Task: estimate the ML-DFT-r2SCAN result for a (100)-oriented Zr3Be4B4 surface (#139).
Answer: work function φ 4.17 eV

Q: What does an ML model of a dielectric-dependent hybrid + SOC give for KNbO3/YLuO3, (001) orientation, at the in-plane lattice constant of KNbO3 (remark: this method failed a lab check)?
A: The band offset VBM(first layer) − VBM(second layer) is -0.25 eV.

Task: estimate the ML-DFT (LDA) result for BaCaLa (#129).
Answer: predicted band gap 0.00 eV

Task: estimate the ML-DFT-r2SCAN result for a (210)-oriented Nb2MoMn surface (#225).
Answer: Ead of F using r²SCAN -2.20 eV

Q: What does ML-r2SCAN+U give for Ca4Ni2Te2MoO15 (#14)?
A: The me* is 4.5 m₀.

Task: estimate the ML-DFT-r2SCAN result for a-Nb0.72Ti0.28O2.36 (remark: a learned potential made the glass).
Answer: static relative permittivity 26.3

Q: What does an ML model of a dielectric-dependent hybrid + SOC give for Sr0.5Pb0.5TiO3/LaLuO3, (001) orientation, at the in-plane lattice constant of KTa0.5Nb0.5O3 (remark: this method failed a lab check)?
A: The band offset VBM(first layer) − VBM(second layer) is 0.50 eV.

Q: What does ML-DFT-r2SCAN give for a (02-21)-oriented MgMnSn3 surface (#146)?
A: The work function φ is 4.11 eV.

Task: estimate the ML-DFT-r2SCAN result for LiCo3O4 (C2/m).
Answer: predicted band gap 0.35 eV

Task: estimate the ML-r2SCAN+rVV10 with HSE06 band edges result for the α-cristobalite-structured SiO2(111)–Zn(0001) interface.
Answer: n-type Schottky barrier height 4.68 eV

Task: estimate the ML-DFT-HSE06 result for a-TaGaLaOxNy (Ta:Ga:La = 39:38:23, O:N = 91:9) (remark: a learned potential made the glass).
Answer: predicted Eg (with band tails) 4.38 eV

Task: estimate the ML-DFT-r2SCAN result for Zn3Ga2O6 (#1).
Answer: hole effective mass mh* 2.81 m₀